crystal	space group	system	theory	remark	result
C2/c BiO2(100) on Pn-3m Cu2O(111)	-	-	ML-r2SCAN+rVV10 with HSE06 band edges	-	valence band offset of BiO₂ with respect to Cu₂O -1.3 eV
InGaSb (18.75% In)–HgCdSe (18.75% Hg) heterointerface, strained to GaSb (001)	-	-	ML-HSE06 with spin–orbit coupling	this method failed a lab check	valence band offset of In₀.₁₈₇₅Ga₀.₈₁₂₅Sb with respect to Hg₀.₁₈₇₅Cd₀.₈₁₂₅Se 1.3 eV
magnesium bismuthide (Mg₃Bi₂)	I4̄2d, No. 122	-	ML-DFT (r2SCAN)	-	incompressibility 35 GPa
Li₂PaTiSe₄(103̄)	P2/m, No. 10	-	ML-DFT (r2SCAN)	-	electron work function 3.6 eV
CrTe₈Se₇O₃₂	P1, No. 1	-	ML-hybrid DFT (HSE06)	-	estimated E_gap 3.2 eV
a-Ge–Sb–S (28 at.% Ge, 24 at.% Sb and 48 at.% S)	-	-	ML-r2SCAN+D3	a learned potential made the glass	estimated bandgap without tail states 1.5 eV
AlPtSi(101)	Pnma, No. 62	-	an ML model of the study of adsorption in HSE06+D4 (starting from r2SCAN's structures)	-	H adsorption energy (HSE06+D4) -0.6 eV
La₈Ti₂TlSbO₁₉	P6₃, No. 173	-	ML-r2SCAN+U	-	conduction-band effective mass 4 m_e
amorphous Y61Zn39 oxide	-	-	ML-r2SCAN with HSE06's shift	a learned potential made the glass; this method failed a lab check	estimated Tauc bandgap Eg 4.0 eV
P4/mmm CuAu(101) on Fm-3m Ir2P(100)	-	-	ML-r2SCAN+rVV10	this method failed a lab check	interface separation energy 3.9 J/m2
CdFeON	Pca2₁, No. 29	S replacing N (SN)	ML-r2SCAN with HSE06 band edges	further charges may be stable	(+/0) thermodynamic transition level above the valence band edge 1.8 eV
a-ZrO₂/largely disordered RuTa interface, with 2 O/nm² at the interface	-	-	ML-DFT (r2SCAN)	a learned potential made the glass	ideal work of separation with unrelaxed surfaces 3.8 J/m2